Surrogate-model predictions

ML-r2SCAN+rVV10 gives the BaMoO$_3$(100)/CoSi(100) interface an ideal work of separation of 1.92 J m-2.